Machine-learning estimates, not calculations

According to ML-estimated r²SCAN, Cd migration by the vacancy mechanism in SiC (P63mc) (4H, on Si's site, paired with a vacancy of Si, charge -2) has a migration barrier of 3.51 eV.
According to ML-predicted HSE, the F-Na pair (F(i)–Na(i)) in silicon (Si) has a binding energy (positive if they attract) (Fermi level at the conduction band's bottom) of 0.82 eV.
According to estimated HSE, Mg on Hf's site next to interstitial Co in monoclinic HfO2 (P21/c) has a binding energy (positive if they attract) (between neutral defects) of 6.05 eV.
At the estimated HSE level, the Nb-Y pair (Nb(Al)–Y(Al)) in aluminum nitride (AlN) shows a binding energy (positive if they attract) (Nb_Al(-1) + Y_Al(0) → Nb_Al–Y_Al(-1)) of 0.47 eV.